According to ML-r²SCAN+U shifted to the HSE06 gap, tetragonal AcCr$_{2}$O$_{8}$Y in I$\bar{4}$m2, #119 has a refractive index at 589 nm (E ⊥ c) of 2.13.
According to ML-r²SCAN+rVV10 shifted to the HSE06 gap, Be3In2Se6 in R3 has a refractive index at 589 nm (E ⊥ c) of 2.74.
At the ML-r²SCAN+U+rVV10 shifted to the HSE06 gap level, rhombohedral Br$_{2}$Co in R$\bar{3}$m, #166 shows a refractive index at 589 nm (E ⊥ c) of 2.10.
According to ML-r²SCAN+U shifted to the HSE06 gap, trigonal BaCoO$_{8}$V$_{2}$ in P$\bar{3}$, #147 has a refractive index at 589 nm (E ⊥ c) of 2.45.
At the ML-r²SCAN shifted to the HSE06 gap level, tetragonal Ge$_{2}$LaO$_{8}$Pa in I$\bar{4}$m2, #119 shows a refractive index at 589 nm (E ⊥ c) of 1.95.
According to ML-r²SCAN+rVV10 shifted to the HSE06 gap, rhombohedral LuNaPo$_{2}$ in R$\bar{3}$m, #166 has a refractive index at 589 nm (E ⊥ c) of 3.74.
According to ML-r²SCAN shifted to the HSE06 gap, La4Bi2Pd3O12 in P4/ncc has a refractive index at 589 nm (E ⊥ c) of 2.47.
According to ML-r²SCAN+rVV10 shifted to the HSE06 gap, PbNp2Br6 in P-31m has a refractive index at 589 nm (E ⊥ c) of 2.08.
According to ML-r²SCAN shifted to the HSE06 gap, trigonal BiO$_{6}$PdSb in P312, #149 has a refractive index at 589 nm (E ⊥ c) of 2.75.
According to ML-r²SCAN+rVV10 shifted to the HSE06 gap, Zr3HCl7 in P3m1 has a refractive index at 589 nm (E ⊥ c) of 2.70.
At the ML-r²SCAN+U shifted to the HSE06 gap level, tetragonal NiO$_{4}$Ta in I4$_{1}$md, #109 shows a refractive index at 589 nm (E ⊥ c) of 3.40.
According to ML-r²SCAN shifted to the HSE06 gap, Sr3LaInO6 in R-3c has a refractive index at 589 nm (E ⊥ c) of 1.94.
According to ML-r²SCAN shifted to the HSE06 gap with spin–orbit coupling, tetragonal Cu$_{3}$O$_{4}$Zn in P4$_{2}$/mmc, #131 has a refractive index at 589 nm (E ⊥ c) of 2.74.
At the ML-r²SCAN+U shifted to the HSE06 gap level, LaCoNiO6 in P312 shows a refractive index at 589 nm (E ⊥ c) of 3.05.
According to ML-r²SCAN+rVV10 shifted to the HSE06 gap, LiCs3Tl4I8 in R-3 has a refractive index at 589 nm (E ⊥ c) of 2.16.
At the ML-r²SCAN shifted to the HSE06 gap level, CaIn2C2 in P-3m1 shows a refractive index at 589 nm (E ⊥ c) of 3.60.
At the ML-r²SCAN+U shifted to the HSE06 gap level, tetragonal LaLiO$_{4}$ in I4$_{1}$/amd, #141 shows a refractive index at 589 nm (E ⊥ c) of 1.81.
At the ML-r²SCAN+U shifted to the HSE06 gap level, trigonal O$_{6}$Sn$_{2}$W in P321, #150 shows a refractive index at 589 nm (E ⊥ c) of 2.33.
According to ML-r²SCAN+rVV10 shifted to the HSE06 gap, rhombohedral Li$_{3}$NpRb$_{3}$S$_{8}$ in R$\bar{3}$m, #166 has a refractive index at 589 nm (E ⊥ c) of 2.47.
At the ML-r²SCAN shifted to the HSE06 gap level, MgZnCd2Se4 in I-42m shows a refractive index at 589 nm (E ⊥ c) of 2.57.
According to ML-r²SCAN+rVV10 shifted to the HSE06 gap, CdAl2I6 in R3 has a refractive index at 589 nm (E ⊥ c) of 2.24.
According to ML-r²SCAN+U shifted to the HSE06 gap, CaNi2F6 in P-31m has a refractive index at 589 nm (E ⊥ c) of 1.50.
According to ML-r²SCAN shifted to the HSE06 gap, rhombohedral Ir$_{3}$K$_{3}$NpS$_{8}$ in R$\bar{3}$m, #166 has a refractive index at 589 nm (E ⊥ c) of 3.11.
According to ML-r²SCAN shifted to the HSE06 gap, tetragonal AmCuO$_{6}$Sr$_{2}$ in I4/mmm, #139 has a refractive index at 589 nm (E ⊥ c) of 3.44.